Learned estimates of DFT results for materials that may not exist (not calculations).

Rh with Co in solid solution (550 K) / ML-r2SCAN / free energy of segregation to grain boundaries: -0.18 eV
Sn$_2$Ge$_2$O$_7$ in P$\bar{1}$, No. 2 / ML-HSE06 / predicted band gap: 3.16 eV
Fe$_2$CoPt$_4$Cu in P4mm, No. 99, (1 0 4) surface / ML-r2SCAN / surface energy: 1.85 J/m²
ordered MgIn$_{0.2}$Ga$_{0.8}$ in P4/mmm, No. 123 / ML-r2SCAN / predicted band gap: 0.00 eV
BeInF5 in C2/c / ML-r2SCAN / hole mass: 7.0 m_e
PAlO$_3$ in R3m, No. 160 / ML-r2SCAN (remark: without LO-TO splitting) / highest zone-center phonon frequency: 1008 cm⁻¹
potassium hexafluoroniobate(V) in R$\bar{3}$, No. 148 / ML-r2SCAN / hole mass: 21.1 m_e
amorphous Nb0.7Zr0.3O2.35 on Si3Ge / ML-r2SCAN with hybrid band edges (remark: a learned potential made the glass; this method failed a lab check) / electron barrier: 0.50 eV
Co3Sr on amorphous HfO2 / ML-r2SCAN (remark: a learned potential made the glass) / unrelaxed work of separation: 2.23 J/m²
YGaSe3 in R3m / ML-r2SCAN+rVV10 / bulk modulus: 37.9 GPa
ML antimonene on a Pb(100) electrode / ML-r2SCAN+rVV10 / unrelaxed work of separation: 0.38 J/m²
Sr3Ca9Al16Zn4O40 in P21/c / ML-r2SCAN / electronic permittivity by r2SCAN: 2.95